Estimates, from a fitted model

# ML-estimated highest zone-centre phonon frequency [cm⁻¹]; ML-estimated polycrystalline bulk modulus [GPa]; ML-estimated atomic volume [Å³]
TcY3O8 | 820 143 12.5
YC0.98N0.02Br | 1582 35.1 22
Hg2I3 | 190 13.7 39
PrFeSbAs | 244 76 22
Cs2KScCl6 | 323 19.4 32
La2MnSi0.006NiPb0.094O6 | 664 155 11.7
PtNBr | 946 30.7 19.9
KNb(GeO3)3 | 988 60 15.1